ML estimates for real and hypothetical materials (not simulated directly).

formula, space group, theory, result
C3H5ICu2N4S, "C2/c, #15", ML-r²SCAN+rVV10 shifted to the HSE06 gap, efficiency of an ideal solar cell 0.5 μm thick by direct absorption 1.0 %
Sc6As5, "I4/mmm, #139", ML-r2SCAN, states at the Fermi level 0.426 per eV per atom